Surrogate-model predictions

Compound & Symmetry & System & Method & Migration barrier [eV] \\
\hline
wurtzite OZn & P6$_3$mc & Al hopping between interstitial positions, q=+1 & ML-r2SCAN & 1.11 \\
diamond-cubic C & Fd$\bar{3}$m & Be hopping between interstitial positions, q=+2 & ML-HSE06 & 1.24 \\